Properties predicted by machine learning for possibly hypothetical materials:

## amorphous Y0.7Zr0.3O1.65 on 4H-SiC
ML-r²SCAN with hybrid band edges results
remark: a learned potential made the glass; this method failed a lab check
conduction band offset (Y0.7Zr0.3O1.65 relative to 4H-SiC): 0.16 eV

## monoclinic La2Y4O9(2 0 1) (space group C2)
ML-DFT (r2SCAN) results
γ_surf: 1.08 J m⁻²

## amorphous iron-indium-silicon (53 at.% Fe, 30 at.% In and 17 at.% Si)
ML-DFT (r2SCAN) results
remark: a learned potential made the glass
energy of formation ΔEf: 0.16 eV per atom

## RuAl(110) bonded to rutile-type SiO2(110)
ML-r²SCAN+rVV10 with HSE06 band edges results
barrier height ΦBn: 3.63 eV

## Ni3S2(10-11) contact to c-BN(111)B, lattice match 3
ML-r²SCAN+rVV10 with HSE06 band edges results
remark: this method failed a lab check
barrier height ΦBn: 4.29 eV

## rhombohedral Bi2Te2Se (space group R-3m), interstitial tellurium
ML-hybrid DFT (HSE06) results
remark: further charges may be stable
trap level Et − Ev (0/+1): 0.43 eV

## YSb(100)/cubic C(111) junction, lattice match 3
ML-r²SCAN+rVV10 results
remark: this method failed a lab check
work of separation: 3.03 J m⁻²

## tetragonal LiY2Rh2 (space group P4/mbm), single Y ↔ Rh site swap, charge: 0
ML-DFT (r2SCAN) results
close anti-site pair energy: 2.90 eV

## Fe3Ni4 (space group R-3), (3-2-12) surface
ML-DFT (r2SCAN) results
WF: 4.87 eV

## rhombohedral Li2Mg3Ge2Te6 (space group R-3m)
ML-r²SCAN+rVV10 results
B0: 45.7 GPa

## rhombohedral NiInV3Se8 (space group R3m)
ML-hybrid DFT (HSE06) results
estimated electronic band gap: 0.56 eV

## MgTa2O6(101)/Dy(10-11) junction
ML-r²SCAN+rVV10 results
remark: this method failed a lab check
work of separation: 2.73 J m⁻²

## PtGa2/β-Ga2O3(-201) interface
ML-DFT (r2SCAN) results
interface energy per unit area: 1.20 J m⁻²

## hexagonal rhodium monoarsenide(20-23) (space group P6_3/mmc)
ML-DFT (r2SCAN) results
r2SCAN-calculated adsorption energy E_ads for H2O: -0.34 eV

## double perovskite strontium nickel molybdate(0 0 1) (space group I4/m), from the bulk band edges
ML-hybrid DFT (HSE06) results
valence band maximum below the vacuum level: 5.33 eV

## amorphous As44Si13Sb8Te35
ML-r²SCAN+rVV10 results
remark: a learned potential made the glass
energy of formation ΔEf: 0.07 eV per atom